Estimates, from a fitted model

ML-estimated bulk modulus K [GPa]
Cu(BrO3)2 23.2
I4/mcm Ni5SbB2 182
MgFeAsF 80
Cr0.99Si2Mo0.01 174
Pt0.85Zn0.15CoO2 257
Sm1.9Bi0.1Ir2O7 198
CoMnAgAu (Im-3m, No. 229) 120
Fe0.45Mn0.55 122